ML-r²SCAN+rVV10 predicts that a-La$_{0.18}$Ge$_{0.42}$S$_{0.4}$ (remark: a learned potential made the glass) has a density of 4.6 g/cm³.
ML-r²SCAN+rVV10 predicts that a-Ti$_{0.56}$Zn$_{0.44}$O$_{1.56}$ (remark: a learned potential made the glass) has a density of 4.6 g/cm³.
ML-r²SCAN+rVV10 gives a-Sn$_{0.06}$Ge$_{0.16}$Te$_{0.05}$Se$_{0.73}$ (remark: a learned potential made the glass) a density of 4.4 g/cm³.
ML-r²SCAN+rVV10 gives a-SiAlYO$_x$N$_y$ (Si:Al:Y = 42:32:26, O:N = 89:11) (remark: a learned potential made the glass) a density of 3.5 g/cm³.
ML-r²SCAN+rVV10 predicts that a-Ge$_{0.35}$Te$_{0.35}$S$_{0.3}$ (remark: a learned potential made the glass) has a density of 4.4 g/cm³.
ML-r²SCAN+rVV10 gives a-Zr$_{0.65}$Al$_{0.2}$La$_{0.15}$O$_{1.825}$ (remark: a learned potential made the glass) a density of 5.3 g/cm³.
ML-DFT (r2SCAN) predicts that Ca$_{0.73}$Hf$_{0.19}$Si$_{0.08}$ metallic glass (remark: a learned potential made the glass) has a density of 2.7 g/cm³.
ML-DFT (r2SCAN) gives a-Zr$_{0.49}$P$_{0.51}$ (remark: a learned potential made the glass) a density of 5.4 g/cm³.
ML-r²SCAN+rVV10 gives amorphous Sn34Zn33In26Ga7 oxide (remark: a learned potential made the glass) a density of 6.4 g/cm³.
ML-r²SCAN+rVV10 predicts that a-Si$_{0.77}$Al$_{0.17}$Ti$_{0.06}$O$_{1.915}$ (remark: a learned potential made the glass) has a density of 2.4 g/cm³.
ML-DFT (r2SCAN) predicts that Zr$_{0.52}$Mo$_{0.37}$Ni$_{0.11}$ metallic glass (remark: a learned potential made the glass) has a density of 7.8 g/cm³.
ML-r²SCAN+rVV10 gives a-Si$_{0.71}$Ti$_{0.15}$Mg$_{0.14}$O$_{1.86}$ (remark: a learned potential made the glass) a density of 2.5 g/cm³.
ML-r²SCAN+rVV10 predicts that a-Al$_{0.35}$Sb$_{0.28}$Te$_{0.37}$ (remark: a learned potential made the glass) has a density of 5.0 g/cm³.
ML-r²SCAN+rVV10 gives amorphous Bi92Sr8 oxynitride with 65% N (remark: a learned potential made the glass) a density of 7.6 g/cm³.
ML-DFT (r2SCAN) gives a-W$_{0.14}$B$_{0.12}$C$_{0.74}$ (remark: a learned potential made the glass) a density of 7.4 g/cm³.
ML-r²SCAN+rVV10 gives a-Hf$_{0.2}$As$_{0.06}$Sb$_{0.24}$Se$_{0.5}$ (remark: a learned potential made the glass) a density of 6.7 g/cm³.
ML-r²SCAN+rVV10 gives a-Ge$_{0.53}$Sr$_{0.3}$Ta$_{0.17}$O$_{1.785}$ (remark: a learned potential made the glass) a density of 5.1 g/cm³.
ML-r²SCAN+rVV10 gives a-Si$_{0.6}$B$_{0.19}$Al$_{0.16}$Na$_{0.05}$O$_{1.75}$ (remark: a learned potential made the glass) a density of 2.2 g/cm³.
ML-r²SCAN+rVV10 gives a-LaSiO$_x$N$_y$ (La:Si = 54:46, O:N = 54:46) (remark: a learned potential made the glass) a density of 5.1 g/cm³.
ML-r²SCAN+rVV10 gives a-AlSiO$_x$N$_y$ (Al:Si = 80:20, O:N = 86:14) (remark: a learned potential made the glass) a density of 3.0 g/cm³.
ML-r²SCAN+rVV10 predicts that a-Ge$_{0.42}$Te$_{0.34}$S$_{0.24}$ (remark: a learned potential made the glass) has a density of 4.6 g/cm³.
ML-r²SCAN+rVV10 predicts that a-In$_{0.03}$Ge$_{0.15}$Te$_{0.2}$Se$_{0.62}$ (remark: a learned potential made the glass) has a density of 4.7 g/cm³.
ML-r²SCAN+rVV10 gives a-In–As (50 at.% In and 50 at.% As) (remark: a learned potential made the glass) a density of 6.3 g/cm³.
ML-r²SCAN+rVV10 gives amorphous Ba46Ta46Zr8 oxynitride with 35% N (remark: a learned potential made the glass) a density of 6.7 g/cm³.
ML-r²SCAN+rVV10 predicts that amorphous Zr72P28 oxide (remark: a learned potential made the glass) has a density of 4.5 g/cm³.
ML-r²SCAN+rVV10 predicts that amorphous N86Zr14 oxynitride with 38% N (remark: a learned potential made the glass) has a density of 3.5 g/cm³.
ML-r²SCAN+rVV10 gives a-Sn$_{0.11}$Ge$_{0.18}$Te$_{0.34}$Se$_{0.37}$ (remark: a learned potential made the glass) a density of 5.1 g/cm³.
ML-r²SCAN+rVV10 gives a-TaSiO$_x$N$_y$ (Ta:Si = 65:35, O:N = 50:50) (remark: a learned potential made the glass) a density of 7.1 g/cm³.
ML-r²SCAN+rVV10 predicts that amorphous Si73B14Ba13 oxynitride with 58% N (remark: a learned potential made the glass) has a density of 3.1 g/cm³.
ML-r²SCAN+rVV10 predicts that a-Si$_{0.76}$B$_{0.16}$Ti$_{0.08}$O$_{1.92}$ (remark: a learned potential made the glass) has a density of 2.2 g/cm³.
ML-r²SCAN+rVV10 predicts that a-Bi$_{0.54}$Al$_{0.32}$Nb$_{0.14}$O$_{1.64}$ (remark: a learned potential made the glass) has a density of 6.7 g/cm³.
ML-r²SCAN+rVV10 predicts that a-Al$_{0.48}$Mg$_{0.34}$La$_{0.1}$Nb$_{0.08}$O$_{1.41}$ (remark: a learned potential made the glass) has a density of 3.7 g/cm³.